Values estimated by a neural network for real and hypothetical materials (not simulated directly):

| Compound | Space group | Functional | Maximum phonon gap [cm^-1] |
|---|---|---|---|
| C6 O18 Rb2 V1 | #14 | ML-DFT (r2SCAN) | 207 |
| Br6 Gd1 Rb3 | #14 | ML-r²SCAN+rVV10 | 19 |
| Bi8 Cd9 Mn3 | #167 | ML-r²SCAN+rVV10 | 13 |
| SrNa2SnSe2O2 | C2 | ML-r²SCAN+rVV10 | 173 |
| Cr1 O7 P2 Sr1 | #2 | ML-r²SCAN+U | 172 |
| Co8 Ta1 Ti7 | #225 | ML-DFT (r2SCAN) | 3 |
| Cr3 Mo1 | #225 | ML-DFT (r2SCAN) | 0 |
| Fe1 Lu2 Pd3 Sb4 Zr2 | #20 | ML-DFT (r2SCAN) | 3 |
| Cu1 Mn1 O3 | #148 | ML-r²SCAN+U | 24 |
| Ba2 La1 O12 Ru3 | #12 | ML-DFT (r2SCAN) | 38 |
| Ag1 F6 Sn2 | #64 | ML-DFT (r2SCAN) | 13 |
| AgIn5Se4Te4 | P-42m | ML-r²SCAN+rVV10 | 15 |
| Cr1 Mn5 O12 | #12 | ML-r²SCAN+U+rVV10 | 0 |
| As1 Hf1 Sb1 Zn1 | #24 | ML-r²SCAN+rVV10 | 7 |
| As2 Ba1 Be1 Ca1 | #36 | ML-r²SCAN+rVV10 | 83 |
| Na3 O5 Ru1 | #152 | ML-DFT (r2SCAN) | 175 |
| Ga5 Ti1 Y1 | #123 | ML-DFT (r2SCAN) | 3 |
| Bi2 Ca1 Sr1 Zn1 | #36 | ML-r²SCAN+rVV10 | 9 |
| Al3 Sb2 | #164 | ML-r²SCAN+rVV10 | 33 |
| Os1 S1 Sb1 | #43 | ML-r²SCAN+rVV10 | 56 |
| O6 Si6 Y1 | #71 | ML-DFT (r2SCAN) | 56 |
| Fr2PdF6 | P63/m | ML-DFT (r2SCAN) | 235 |
| TiH3CsN2O | P212121 | ML-r²SCAN+rVV10 | 1836 |
| dicobalt carbide | #58 | ML-DFT (r2SCAN) | 112 |
| Sc5N6 | P63/mcm | ML-DFT (r2SCAN) | 68 |
| B1 Cl2 K1 O3 Zn2 | #155 | ML-DFT (r2SCAN) | 300 |
| Ba1 Ga1 Nd1 O4 | #14 | ML-DFT (r2SCAN) | 69 |
| Ag3SiHO4 | Pnma | ML-DFT (r2SCAN) | 1355 |
| Bi1 Ga1 P1 Si1 | #164 | ML-r²SCAN+rVV10 | 63 |
| Pd1 Pt7 Rh1 Sn7 | #10 | ML-DFT (r2SCAN) | 0 |
| Cd1 Ga1 O4 Rh1 | #74 | ML-DFT (r2SCAN) | 8 |
| Bi1 O12 Pt1 Sb1 Zr3 | #194 | ML-DFT (r2SCAN) | 17 |